Properties predicted by machine learning for known or invented materials (not simulated directly).

According to ML-r2SCAN, Sc3Ni2Pd (P4/mmm) has a CIELAB lightness of 66.2.
At the ML-r2SCAN level, tetragonal ZnRu5Ta4 (P4/mmm) shows a CIELAB lightness of 77.1.
At the ML-r2SCAN+rVV10 level, rhombohedral Sn3La8Te4Se (R-3m) shows a CIELAB lightness of 63.5.
According to ML-r2SCAN, MgAg4CuSi2 (P4/mmm) has a CIELAB lightness of 79.7.
According to ML-r2SCAN, cubic GePtZn2 (Fm-3m) has a CIELAB lightness of 84.0.
At the ML-r2SCAN level, BaPdCuGa2 (P4/nmm) shows a CIELAB lightness of 85.2.
At the ML-r2SCAN level, hexagonal BiY4AsP2 (P-6m2) shows a CIELAB lightness of 65.6.
According to ML-r2SCAN, tetragonal Ga2Zn3NiLa2 (P4mm) has a CIELAB lightness of 80.3.
At the ML-r2SCAN level, monoclinic AuCa3As3 (C2/m) shows a CIELAB lightness of 68.4.
At the ML-r2SCAN level, rhombohedral BaRhGeAl (R3m) shows a CIELAB lightness of 72.6.
According to ML-r2SCAN, LaNi2In2 (P4/nmm) has a CIELAB lightness of 78.2.
According to ML-r2SCAN, tetragonal Pd5TiHf4 (P4/mmm) has a CIELAB lightness of 77.8.
At the ML-r2SCAN level, tetragonal AgZn4Sc5 (P4/mmm) shows a CIELAB lightness of 74.0.
At the ML-r2SCAN level, RuCuTeIn (Pm) shows a CIELAB lightness of 73.2.
At the ML-r2SCAN level, orthorhombic Pt3PdLa3 (Imm2) shows a CIELAB lightness of 73.2.
According to ML-r2SCAN, hexagonal OsRe2C (P-6m2) has a CIELAB lightness of 75.7.
According to ML-r2SCAN, monoclinic Pd5Sb2Te2 (C2/m) has a CIELAB lightness of 83.6.
At the ML-r2SCAN level, Mg2TaRh5B2 (P4/mbm) shows a CIELAB lightness of 74.2.
According to ML-r2SCAN+U, LuBi2O6 (Immm) has a CIELAB lightness of 49.3.
According to ML-r2SCAN, monoclinic Pt4Sn10CoPr4La14 (P2/m) has a CIELAB lightness of 73.7.
At the ML-r2SCAN level, rhombohedral CuCo2Y (R3m) shows a CIELAB lightness of 78.9.
According to ML-r2SCAN, Hf3Nb2Al3 (P-62m) has a CIELAB lightness of 79.4.
At the ML-r2SCAN level, MgCuAgZn (F-43m) shows a CIELAB lightness of 81.7.
At the ML-r2SCAN level, tetragonal ErTa4Cd4B4Ir2 (P4bm) shows a CIELAB lightness of 77.4.
According to ML-r2SCAN, tetragonal Zn2Mg2La (P4/mbm) has a CIELAB lightness of 85.7.
At the ML-r2SCAN level, rhombohedral NiV8Mg3 (R3m) shows a CIELAB lightness of 81.5.
At the ML-r2SCAN level, orthorhombic GaAu3Sc4 (Pmm2) shows a CIELAB lightness of 77.1.
At the ML-r2SCAN+rVV10 level, BaTh3As4 (P63/mmc) shows a CIELAB lightness of 64.0.
At the ML-r2SCAN+rVV10 level, rhombohedral LiAgGe2Te7Au3Se12 (R3m) shows a CIELAB lightness of 73.0.
At the ML-r2SCAN level, cubic Pd3Ir2Al9LuCs (Pm-3m) shows a CIELAB lightness of 74.1.
At the ML-r2SCAN level, DyZnSn (P63/mmc) shows a CIELAB lightness of 78.0.
According to ML-r2SCAN, monoclinic Ga2CuZr2 (C2/m) has a CIELAB lightness of 73.3.